| Compound | Space group | Functional | Elastic constant C33 [GPa] |
|---|---|---|---|
| C30H22N4O8 | P-1 | ML-r2SCAN+rVV10 | 30 |
| BaIr4Se8 | C2/m | ML-r2SCAN+rVV10 and r2SCAN | 170 |
| VCo4Be3 | R-3m | ML-DFT-r2SCAN | 421 |
| Mg15Hf4Al | P4/mmm | ML-DFT-r2SCAN | 77 |
| LuZn12 | I4/mmm | ML-DFT-r2SCAN | 164 |
| Ag4Au4Ga | I4/mmm | ML-DFT-r2SCAN | 138 |
| Ti3Nb5Si9 | Pba2 | ML-DFT-r2SCAN | 333 |
| Cu3VTe3S | R3m | ML-DFT-r2SCAN | 75 |
| Hf4RuAs | P4/mcc | ML-DFT-r2SCAN | 212 |
| V19NiSn3Ge4 | Pnma | ML-DFT-r2SCAN | 282 |
| PaSi2BiMo5As | P4/nmm | ML-DFT-r2SCAN | 176 |
| Be3ZnCd2Te6 | P3m1 | ML-r2SCAN+rVV10 and r2SCAN | 98 |